Surrogate-model predictions

formula & functional & remark & W$_{sep}$ [J/m²] \\
\hline
tetragonal TiAl$_3$(001) deposited on cubic LaRu$_2$(100) & ML-estimated r2SCAN+rVV10 & - & 3.94 \\
cubic Laves phase PrMg$_2$(111) deposited on cubic KCl(100) & ML-estimated r2SCAN+rVV10 & this method failed a lab check: work of separation & 0.32 \\
TiAl-terminated Ti$_3$AlC(111) covered by Pb(111) & ML-estimated r2SCAN+rVV10 & this method has passed no lab check, and failed one on pairs that react & 2.15 \\
cubic ScPt(110) deposited on trigonal GaPO$_4$(10$\bar{1}$0) & ML-estimated r2SCAN+rVV10 & this method failed a lab check: work of separation & 1.46 \\
hexagonal Ti$_2$AlC(0001) deposited on cubic V$_3$Si(111) & ML-estimated r2SCAN+rVV10 & - & 3.91 \\
cubic AuZn(110) deposited on t-HfO$_2$(100) & ML-estimated r2SCAN+rVV10 & this method failed a lab check: work of separation & 1.16 \\
Be(0001) on LaScO3(100) (orthorhombic perovskite structure) & ML-estimated r2SCAN+rVV10 & this method failed a lab check: a work of adhesion's change between two substrates & 1.36 \\
full-Heusler Co$_2$FeSi(110) deposited on hexagonal WC(10$\bar{1}$0) & ML-estimated r2SCAN+rVV10 & - & 4.23 \\
P21/c Co2Al9(101) on P21/m MoTe2(001) & ML-estimated r2SCAN+rVV10 & - & 1.22 \\
H-phase Ti$_2$AlN(0001) deposited on δ-TaNi$_3$(001) & ML-estimated r2SCAN+rVV10 & - & 5.33 \\
P63/mmc Ru(10-10) on P42/mnm IrO2(110) & ML-estimated r2SCAN+rVV10 & - & 3.2 \\
tetragonal CoPt(100) deposited on tetragonal TaRu(110) & ML-estimated r2SCAN+rVV10 & - & 5.06 \\
P-Ti$_3$AlC(110) deposited on 3C-Ag(100) & ML-estimated r2SCAN+rVV10 & - & 3.13 \\
F-43m BAs(100) on Fm-3m RbCl(100) & ML-estimated r2SCAN+rVV10 & - & 0.44 \\
Pm-3m ScAl3(110) on P6/mmm SrPd5(10-10) & ML-estimated r2SCAN+rVV10 & - & 4.35 \\
Pnma Sr3GeO(010) on I222 Ag2BaSnS4(001) & ML-estimated r2SCAN+rVV10 & - & 1.07 \\